orthorhombic BeSc2Se4 in Pnma, orthorhombic, chlorine substitutional on selenium; ML-hybrid DFT (HSE06) (remark: further charges may be stable); ε(+/0) − Ev: 2.03 eV
orthorhombic ScTaO4 in Pnc2, orthorhombic, tungsten substitutional on tantalum; ML-r2SCAN with HSE06 band edges (remark: further charges may be stable); ε(+/0) − Ev: 3.74 eV
orthorhombic YAgSe2 in P212121, orthorhombic, ruthenium substitutional on yttrium; ML-r2SCAN with HSE06 band edges (remark: further charges may be stable); ε(+/0) − Ev: 0.35 eV
hexagonal Zr2N2Se in P63/mmc, hexagonal, fluorine substitutional on selenium; ML-DD-RSH-CAM (remark: further charges may be stable); ε(+/0) − Ev: 1.20 eV
rhombohedral ordered Bi2Te2.5Se0.5 in R-3m, rhombohedral, interstitial selenium; ML-r2SCAN+rVV10 with HSE06 band edges (remark: further charges may be stable); ε(+/0) − Ev: 0.20 eV
cubic Bi4Ge3O12 in I-43d, cubic, fluorine substitutional on oxygen; ML-r2SCAN with HSE06 band edges (remark: further charges may be stable); ε(+/0) − Ev: 3.16 eV
rhombohedral Ba2CaAl2O6 in R-3m, rhombohedral, potassium substitutional on barium; ML-r2SCAN with HSE06 band edges (remark: further charges may be stable); ε(+/0) − Ev: 0.23 eV
tetragonal ordered Hg0.5Cd0.5S in I-42d, tetragonal, cadmium-on-sulfur antisite; ML-hybrid DFT (HSE06) (remark: further charges may be stable); ε(+/0) − Ev: 1.26 eV